These calculated values have been blurred a little, so none is exact.

The approximate r²SCAN+rVV10 with HSE06 band edges functional places the conduction offset (film less substrate) for tetragonal ZrO2(100) on SnWO4(010) at about 1.74 eV.
Applied to InGaAs2(001) [zincblende (100)] on LaCuO2(01-12), approximate r²SCAN+rVV10 with HSE06 band edges gives the conduction offset (film less substrate) as about -1.19 eV.
Question: For AlGaN2(100) [wurtzite (11-20)] on Gd3NbO7(010) (remark: 4f levels left out), what is the conduction offset (film less substrate) in approximate r²SCAN+rVV10 with HSE06 band edges? Answer: about -0.16 eV.
Evaluating the conduction offset (film less substrate) for CdTe(110) on CaCl2(110) with approximate r²SCAN+rVV10 with HSE06 band edges gives -2.78 eV.
When MgPdF6(01-12) on rhombohedral LaAlO3(0001) is treated with approximate r²SCAN+rVV10 with HSE06 band edges, the conduction offset (film less substrate) is about -3.16 eV.
Method: approximate r²SCAN+rVV10 with HSE06 band edges; property: conduction offset (film less substrate); structure: Na2Te(111) on CaMg2N2(0001); value: -2.21 eV.
With exchange and correlation described by approximate r²SCAN+rVV10 with HSE06 band edges, the conduction offset (film less substrate) for P63/mmc MnTe(0001) on F-43m InAs(111)A is 1.24 eV.
Evaluating the conduction offset (film less substrate) for tetragonal HfO2(100) on cubic ZnS(100) with approximate r²SCAN+rVV10 with HSE06 band edges gives 1.0 eV.
